# Machine-learning estimates

compound & theory & remark & work of interfacial separation [J/m^2] \\
\hline
Cmcm V2B3(010) on I4/mmm SnF4(001) & ML-r²SCAN+rVV10 & this method failed a lab check & 2.11 \\